Approximate values: calculated results with some random noise added.

Density functional theory with approximate r2SCAN meta-GGA puts the energy change on moving the impurity from bulk silicon to the interface for F as an interstitial at the interface of Ge on Si(001) (0.84×10¹⁴ per cm²) at about -0.30 eV.
Approximate r2SCAN meta-GGA energy of segregation to the interface from within GaAs for Sc in place of Ga or In at the interface of In0.25Ga0.75As on GaAs(001) (0.78×10¹⁴ per cm²): about -0.27 eV.
For the energy of segregation to the interface from within GaN for tin substituted for gallium or indium at the interface between In$_{0.25}$Ga$_{0.75}$N and the GaN(0001) substrate (0.95×10¹⁴/cm²), the approximate r2SCAN meta-GGA value is -0.32 eV.
In this work, the energy of segregation to the interface from within AlAs for indium substituted for aluminum or gallium at the interface between AlAs and the GaAs(001) substrate (1.56×10¹⁴/cm²) at the approximate r2SCAN meta-GGA level is 0.00 eV.
The approximate HSE06 hybrid DFT prediction for the energy change on moving the impurity from bulk silicon to the interface of substitutional Mg on the Si site at the GaP/Si(001) interface (1.69×10¹⁴/cm²) is about -1.5 eV.
The table lists the approximate r2SCAN meta-GGA energy of segregation to the interface from within GaAs for Cu_i at the Al$_{0.5}$Ga$_{0.5}$As/GaAs(001) heterointerface (0.78×10¹⁴/cm²) as -0.24 eV.
Evaluating the energy of segregation to the interface from within Si$_{0.5}$Ge$_{0.5}$ for interstitial hydrogen at the interface of Si$_{0.5}$Ge$_{0.5}$ grown on (111)-oriented silicon (1.95×10¹⁴/cm²) (remark: the alloy is an ordered stand-in) with approximate HSE06 hybrid DFT gives about -0.06 eV.
Our approximate r2SCAN meta-GGA estimate of the energy of segregation to the interface from within Si$_{0.5}$Ge$_{0.5}$ for Mg_Ge or Mg_Si at the Si$_{0.5}$Ge$_{0.5}$/Ge(001) heterointerface (0.78×10¹⁴/cm²) (remark: the alloy is an ordered stand-in) is about -0.4 eV.
